Surrogate-model predictions

With ML-r²SCAN+rVV10, we obtain for Hf2Si(101) [I4/mcm] grown on LiI(100) [Fm-3m] (remark: this method failed a lab check: work of separation) a work per unit area to separate the interface into two free surfaces of 0.86 J/m2.
With ML-r²SCAN+rVV10, we obtain for the Os(0001)/CaCO3(10−14) (calcite type) interface (remark: this method failed a lab check: a work of adhesion's change between two substrates) a reversible work per unit area to separate the interface into two free surfaces of 0.9 J/m2.
Calculations on Fm-3m SrS(100) on I-43m Ca4Al6O13(100) with ML-r²SCAN+rVV10 yield a work per unit area to separate the interface into two free surfaces of 1.01 J/m2.
With ML-r²SCAN+rVV10, we obtain for P4/nmm ZrSiS(001) on Im-3m W(110) a work per unit area to separate the interface into two free surfaces of 2.18 J/m2.
With ML-r²SCAN+rVV10, we obtain for Fm-3m BaF2(111) on Fm-3m CdF2(110) a work per unit area to separate the interface into two free surfaces of 0.89 J/m2.
With ML-r²SCAN+rVV10, we obtain for Pa-3 FeS2(100) on I-42m Cu2CdSnS4(001) a work per unit area to separate the interface into two free surfaces of 0.84 J/m2.
Calculations on Tl2O(0001) [R-3m] grown on TiS3(10-1) [P2_1/m] with ML-r²SCAN+rVV10 yield a work per unit area to separate the interface into two free surfaces of 0.37 J/m2.
Calculations on Hf2Si(211) [I4/mcm] grown on CdO(100) [Fm-3m] with ML-r²SCAN+rVV10 (remark: this method failed a lab check: work of separation) yield a work per unit area to separate the interface into two free surfaces of 3.1 J/m2.
With ML-r²SCAN+rVV10, we obtain for Nb(100) [Im-3m] grown on Mo3Ge(100) [Pm-3n] a work per unit area to separate the interface into two free surfaces of 4.61 J/m2.
Calculations on YPtSb(110) [F-43m] grown on Ca3SiO(001) [Pnma] with ML-r²SCAN+rVV10 yield a work per unit area to separate the interface into two free surfaces of 1.54 J/m2.
With ML-r²SCAN+rVV10, we obtain for YTaO4(010) [P2/c] grown on CdS(10-10) [P6_3mc] a work per unit area to separate the interface into two free surfaces of 0.61 J/m2.
With ML-r²SCAN+rVV10, we obtain for Pt3Ge(211) [I4/mcm] grown on Zn(10-10) [P6_3/mmc] a work per unit area to separate the interface into two free surfaces of 2.68 J/m2.